Surrogate-model predictions

ML-estimated r²SCAN+rVV10 predicts that Pd$_{2}$Si (10$\bar{1}$0) (P$\bar{6}$2m)/Mg (10$\bar{1}$0) (P6$_{3}$/mmc) has a work of interfacial separation of 2.43 J m⁻².
ML-estimated r²SCAN+rVV10 gives Ni (001)/tugarinovite-structured MoO$_{2}$ ($\bar{1}$01) (remark: this method has passed no lab check, and failed one on pairs that react) a work of separation (WoS) of 2.15 J m⁻².
ML-estimated r²SCAN+rVV10 predicts that CrO$_{2}$ (110) (P4$_{2}$/mnm)/Nb (110) (Im$\bar{3}$m) has a work of interfacial separation of 3.9 J m⁻².
ML-estimated r²SCAN+rVV10 predicts that RuS$_{2}$ (100) (Pa$\bar{3}$)/NaErS$_{2}$ (10$\bar{1}$4) (R$\bar{3}$m) has a work of interfacial separation of 0.91 J m⁻².